Machine-learning estimates for real and hypothetical materials:

With ML-r²SCAN + SOC, we obtain for CsSe3 in #113 a spin splitting ΔEVB of 2.05 meV. Calculations on Rb4AuCl3 in #65 with ML-r²SCAN shifted to the HSE06 gap + SOC yield a threshold energy for direct absorption of 10 per micrometer of 3.93 eV.